Machine-learning estimates for materials that may not exist (not simulated directly):

PtNpCs₇O₉ (Imm2) / ML-r2SCAN+rVV10 shifted to the HSE06 gap / refractive index in the long-wavelength limit: 1.9
AgBeSb (F4̄3m) / ML-r2SCAN+rVV10 shifted to the HSE06 gap / refractive index in the long-wavelength limit: 4.0
Ag₃CsSe₄O₈ (P2/c) / ML-r2SCAN+rVV10 shifted to the HSE06 gap / refractive index in the long-wavelength limit: 2.0
AgBi2Te3Cl (P21/m) / ML-r2SCAN+rVV10 shifted to the HSE06 gap / refractive index in the long-wavelength limit: 4.1